Surrogate-model predictions

surrogate HSE06 predicts that Li on Mg's site next to interstitial Ni in rock-salt MgO (remark: shallow levels aren't counted) has a location of ε(+1/0) above the valence band edge of 2.78 eV.

ML-HSE06 gives the nearest-neighbour configuration of F at a site normally held by O and Mo occupying one Sn site in rutile SnO2 (P42/mnm) a pair binding energy (F_O(+1) + Mo_Sn(+1) → F_O–Mo_Sn(+2)) of -0.39 eV.

surrogate HSE06 gives I on Si's site next to interstitial O in diamond cubic Si (remark: shallow levels aren't counted) a E_C − ε(+1/0) of 0.14 eV.

ML-predicted HSE06 gives As in place of one Si atom paired with a B_Si substitution in α-quartz SiO2 (P3221) a binding energy (positive if they attract) (between neutral defects) of 3.99 eV.

ML-predicted r2SCAN predicts that Si-site I with an adjacent Si vacancy in charge state +1 in SiC (F-43m) (3C) has a migration barrier of 5.26 eV.

ML-estimated HSE06 predicts that Cr at an interstitial site adjacent to Ni at an interstitial site in bulk 2H-MoS2 (remark: shallow levels aren't counted) has a transition level for +2/+1 relative to the VBM of 0.63 eV.

surrogate HSE06 gives substitutional Sb on the Zr site adjacent to Na occupying one Zr site in monoclinic ZrO2 a neutral-state association energy of 4.21 eV.

ML-predicted HSE06 predicts that Fe occupying one Ga site adjacent to a single Zn atom replacing Ga in zinc-blende GaAs has a binding energy in the neutral charge state of 0.17 eV.

ML-HSE06 predicts that a complex of Ta at a site normally held by Al and a single Mo atom replacing Al at nearest-neighbour separation in wurtzite AlN (P63mc) (remark: shallow levels aren't counted) has a (+2/+1) level measured from the valence band maximum of 3.11 eV.

surrogate HSE06 predicts that Al substituting for Ga paired with As replacing an O atom in β-Ga2O3 has a binding energy of the pair in charge state 0 of -0.16 eV.

surrogate HSE06 gives the nearest-neighbour configuration of one P atom in place of a host O atom and the Nb_Ge substitutional defect in hexagonal GeO2 (remark: shallow levels aren't counted) a location of ε(+4/+3) above the valence band edge of 0.91 eV.

surrogate HSE06 predicts that molybdenum substituting for hafnium next to a Cr_i interstitial in HfO2 (Pca21) has a binding energy (positive if they attract) (Mo_Hf(-3) + Cr_i(-1) → Mo_Hf–Cr_i(-4)) of 1.02 eV.

estimated HSE06 predicts that titanium in place of one gallium atom beside tin at an indium site in crystalline InGaZnO4, with Ga and Zn ordered in rows has a binding energy at E_F = the conduction band's bottom of -0.28 eV.

surrogate HSE06 gives a complex of carbon at a nitrogen site and lanthanum at a gallium site in wurtzite GaN (P63mc) a charge-conserving binding energy for C_N(+3) + La_Ga(+1) + h⁺ → C_N–La_Ga(+5) of 1.63 eV.

surrogate HSE06 predicts that diffusing Co interstitials with charge 0 in BN (hexagonal) has a migration barrier of 0.14 eV.

ML-HSE06 gives the As_In-Sc_In complex in ZB InP a binding energy of the complex formed via As_In(+2) + Sc_In(0) → As_In–Sc_In(+2) of 0.04 eV.

surrogate HSE06 gives substitutional Mg on the Sc site with the F_i defect as its nearest neighbour in bixbyite Sc2O3 a stabilization energy of the pair in Mg_Sc(0) + F_i(0) → Mg_Sc–F_i(0) of 1.2 eV.

surrogate HSE06 gives a complex of an In_Al substitution and a H_i interstitial in theta-Al2O3 (C2/m) a binding energy (positive if they attract) (Fermi level at mid-gap) of 0.08 eV.

ML-estimated HSE06 predicts that Sc on the Ga sublattice adjacent to the Ta_Ga substitutional defect in zinc-blende GaP has a binding energy (positive if they attract) (between neutral defects) of 0.15 eV.

ML-estimated HSE06 gives the Na_Sr-Zr_Ti complex in tetragonal SrTiO3 (I4/mcm) a complex binding energy for total charge 0 of 0.03 eV.

ML-HSE06 predicts that a complex of Bi substituting for Si and one B atom in place of a host Si atom at nearest-neighbour separation in SiGe, ordered as zinc blende (the real alloy is random) has a fixed-charge binding energy (q = 0) of 0.42 eV.

ML-HSE06 gives a complex of an In_Ti substitution and a zinc atom occupying a titanium site in rutile (TiO2) a fixed-charge binding energy for In_Ti(-1) + Zn_Ti(0) → In_Ti–Zn_Ti(-1) of 0.23 eV.

surrogate r2SCAN gives Mo migration by the vacancy mechanism in GaSb (F-43m) (zinc-blende, on Ga's site, paired with a vacancy of Ga, charge 0) a long-range migration barrier of 1.84 eV.

surrogate HSE06 predicts that one Te atom in place of a host N atom and a single Al atom replacing Si side by side in β-Si3N4 (remark: shallow levels aren't counted) has a +3/+2 thermodynamic level (from VBM) of 0.01 eV.